## TaNi₂Po₃ [P2₁/m, no. 11]
ML-r²SCAN+rVV10 results
bulk modulus K: 34.4 GPa

## InAlP (37.5% In)/InAsP (68.75% P) (substrate: GaAs(001))
ML-HSE06 + spin-orbit coupling results
remark: this method failed a lab check
conduction band lineup (InAs₀.₃₁₂₅P₀.₆₈₇₅ measured from In₀.₃₇₅Al₀.₆₂₅P): -0.36 eV